## rhombohedral Sr₃Mo₂O₉ (#167)
ML-r2SCAN results
intensity of the strongest IR band: 2988 km/mol

## cubic Yb₂Ge₂O₇ (ytterbium digermanate) (#227)
ML-r²SCAN and HSE06 results
intensity of the strongest IR band: 3850 km/mol

## monoclinic Cs₃SnF₇ (#8)
ML-r2SCAN results
intensity of the strongest IR band: 347 km/mol

## orthorhombic Mg₂(SO₄)S (#17)
ML-r2SCAN results
intensity of the strongest IR band: 411 km/mol